formula, symmetry, system, method, phonon frequency at which cumulative κ_lat reaches 90% of the total [cm⁻¹]
KCu7In8S16, I-4, at 300 K, ML-DFT-r2SCAN, 63.8
As14Cd3Mg4Sn, No. 2, temperature: 300 K, ML-r2SCAN+rVV10, 78
MgBe2Zn3Se6, C2/c, at 300 K, ML-r2SCAN+rVV10, 98
BaSi2La2O8, Pnma, at 300 K, ML-DFT-r2SCAN, 162
Cu2HgSiTe4, No. 121, temperature: 300 K, ML-r2SCAN+rVV10, 70.1
ordered Ba0.5Ca0.5Te, No. 6, temperature: 300 K, ML-r2SCAN+rVV10, 89
Al2As3Ba2LiO13, No. 43, temperature: 300 K, ML-DFT-r2SCAN, 250
CuGeF6, R-3, at 300 K, ML-DFT-r2SCAN, 196
Cs2Ge2S5, No. 15, temperature: 300 K, ML-r2SCAN+rVV10, 53.0
CN2OSr2, No. 166, temperature: 300 K, ML-DFT-r2SCAN, 154
F5MnNiRb, No. 74, temperature: 300 K, ML-r2SCAN+U, 316
Al8Hg8N7PSe8, No. 160, temperature: 300 K, ML-r2SCAN+rVV10, 206
Y3Sc4Ta3O18, P-1, at 300 K, ML-DFT-r2SCAN, 192
Bi2STe2, No. 166, temperature: 300 K, ML-r2SCAN+rVV10, 85
IrO3Sn, No. 148, temperature: 300 K, ML-r2SCAN+rVV10, 105
As4O16Rh3Sc, No. 82, temperature: 300 K, ML-DFT-r2SCAN, 177
CoO6SiTe, No. 148, temperature: 300 K, ML-r2SCAN+U, 214
BaLaNaO3, No. 11, temperature: 300 K, ML-DFT-r2SCAN, 191
Al2As4Ba2Ca, No. 12, temperature: 300 K, ML-r2SCAN+rVV10, 128
LaO8P2Sc, No. 2, temperature: 300 K, ML-DFT-r2SCAN, 266
AlBaFeO4, No. 63, temperature: 300 K, ML-DFT-r2SCAN, 316
ErIn2RbTe5, No. 12, temperature: 300 K, ML-r2SCAN+rVV10, 69.6
LuZnO3, R3, at 300 K, ML-DFT-r2SCAN, 113
AgAu2PSe4, No. 121, temperature: 300 K, ML-DFT-r2SCAN, 133
Co10Mg5O18S12Sn5, No. 146, temperature: 300 K, ML-DFT-r2SCAN, 113
BaLa2HgS5, I4/mcm, at 300 K, ML-DFT-r2SCAN, 143
GeS6V2, No. 146, temperature: 300 K, ML-r2SCAN+rVV10, 121
SrCaIn4O8, R3m, at 300 K, ML-DFT-r2SCAN, 137
AgCuSe4, P2/c, at 300 K, ML-DFT-r2SCAN, 76
ordered In0.75Sc0.25N, No. 13, temperature: 300 K, ML-DFT-r2SCAN, 189
Ca2TaN3, Cmc21, at 300 K, ML-DFT-r2SCAN, 171
Bi2InO6Y, No. 14, temperature: 300 K, ML-DFT-r2SCAN, 169